Properties predicted by machine learning for real and hypothetical materials:

Crystal, Space group, Functional, Result
UNiCo2, R3m, ML-r2SCAN meta-GGA, cohesive energy (E_coh) 5.0 eV atom⁻¹
Mg2MnAu9, P4/mmm, ML-r2SCAN+rVV10, interband imaginary permittivity ε″ at 0.75 eV 40
ZnCoNi6Ir, C2/m, ML-r2SCAN meta-GGA, cohesive energy (E_coh) 4.6 eV atom⁻¹
In3PtZn4, P4/mmm, ML-r2SCAN meta-GGA, elastic stiffness C33 100 GPa